# Properties predicted by machine learning (not first-principles results)

CsRb$_2$HgH$_5$ (I4/mcm, #140); ML-r2SCAN meta-GGA; bulk modulus 14.3 GPa
ZnGa$_7$Al$_4$ (P$\bar{1}$, #2); ML-r2SCAN meta-GGA; bulk modulus 67 GPa